Output of a DFT surrogate for possibly hypothetical materials (not first-principles results).

| Crystal | Space group | Case | Theory | Remark | Result |
|---|---|---|---|---|---|
| tetragonal Ba3Pd2S | P4mm | - | ML-HSE06 hybrid DFT | - | estimated band gap 0.1 eV |
| interface between largely disordered Au3Sb and amorphous SiO2 | - | - | ML-r2SCAN meta-GGA | a learned potential made the glass | unrelaxed work of separation 0.1 J/m² |
| orthorhombic Sr2ScRhGa4 | Amm2 | - | ML-r2SCAN meta-GGA | - | plasma frequency 3.6 eV |
| Ag2MgGeTe2Se2 | C2 | (201) surface | ML-r2SCAN meta-GGA | - | surface energy 0.3 J/m² |
| triclinic LiCuSi2B12 | P-1 | - | ML-DFT (PBEsol) | - | shear modulus 128 GPa |
| rhombohedral Rh2(SO4)3 (rhodium sulphate) | R-3 | - | ML-r2SCAN meta-GGA | - | static permittivity 7 |
| AlP | F-43m | Zn on Al's site | ML-r2SCAN with HSE06 band edges | further charges may be stable | transition level above valence band (0/-1) 0.3 eV |
| tetragonal La2YGa2 | I4/mmm | (110) facet | ML-r2SCAN meta-GGA | - | work function 3.1 eV |
| Ba0.5Pb0.5Hf0.25Sn0.75O3/Ba0.5Pb0.5Hf0.75Ti0.25O3 on YInO3(001) | - | - | an ML model of a dielectric-dependent hybrid + SOC | this method failed a lab check | electron barrier from the first layer into the second -0.1 eV |
| W(PO4)F | C2/c | - | ML-r2SCAN+U | without LO-TO splitting | top optical phonon 1160 cm⁻¹ |
| orthorhombic Cs5As3O10 | P212121 | - | ML-r2SCAN meta-GGA | - | estimated band gap 4.1 eV |
| monoclinic Ti3Cu3Sb4 | P21/c | - | ML-r2SCAN+rVV10 | - | energy of formation -0.3 eV per atom |
| tetragonal Y4Te3IrAu4O4 | P4/nmm | - | ML-r2SCAN meta-GGA | - | shear modulus 33 GPa |
| orthorhombic MgCaRh4O8 | Imm2 | - | ML-r2SCAN meta-GGA | - | electronic permittivity 7.0 |
| trigonal Hf2Te | P-3m1 | (10-12) facet | ML-BEEF-vdW, on RPBE's structures | - | adsorption energy of H by BEEF-vdW -0.8 eV |
| monoclinic CaLa2CoO6 | P21/c | - | ML-r2SCAN+U | - | estimated band gap 1.9 eV |
| tetragonal AgMg2GaS4 | I-42m | Rh(Mg) defect | ML-HSE06 hybrid DFT | further charges may be stable | transition level above valence band (+1/0) 0.7 eV |
| orthorhombic HgC4N2H4Cl2 | Imma | - | ML-r2SCAN+rVV10 | - | hole mass 1.8 m_e |
| amorphous Ge29Ga8Si5Te54Se4 | - | - | ML-r2SCAN+D3 | a learned potential made the glass | formation energy 0.0 eV/atom |
| monoclinic Li2TcO3 | C2/c | (31-1) facet, from the bulk band edges | ML-HSE06 hybrid DFT | - | ionization potential 5.4 eV |
| Mo(110) deposited on YF3(010) (β-YF3 structure) | - | - | ML-r2SCAN+rVV10 with HSE06 band edges | - | electron barrier 3.4 eV |
| monoclinic Ag2HfTe3 | C2 | - | ML-r2SCAN meta-GGA | - | mean lattice thermal conductivity with one isotope of each element at 300 K by the Boltzmann equation in r2SCAN 0.7 W/(m K) |
| orthorhombic Fe2Ni5Si | Pbam | (201) facet | ML-r2SCAN meta-GGA | - | surface energy 2.1 J/m² |
| Ti | P6/mmm | dilute Fe solute | ML-r2SCAN meta-GGA | - | heat of solution from its element 0.6 eV |
| triclinic BaCu2Sb2Se6 | P-1 | - | ML-r2SCAN+rVV10 | - | hole mass 1.1 m_e |
| Tl(0001) deposited on Sc2O3(110) (bixbyite structure) | - | - | ML-r2SCAN+rVV10 | this method failed a lab check | work of separation 0.6 J/m² |
| BaCaMg2 | P4/mmm | - | ML-r2SCAN meta-GGA | - | shear modulus 12 GPa |
| body-centered cubic molybdenum | - | dilute-limit Ir incorporation | ML-r2SCAN meta-GGA | - | heat of solution from its element 0.3 eV |
| monoclinic ZnCr4GaTe4S4 | P2/m | - | ML-r2SCAN meta-GGA | - | estimated band gap 0.0 eV |
| Ti2CCl2/single-layer SnO contact | - | - | ML-r2SCAN+rVV10 | - | unrelaxed work of separation 0.2 J/m² |
| Cr2GaN3 | Cmc21 | neutral N vacancy, N-rich | ML-r2SCAN meta-GGA | - | defect formation energy 2.1 eV |
| Ru on top of AlP(001) | - | - | ML-r2SCAN meta-GGA | - | interface energy 1.2 J/m² |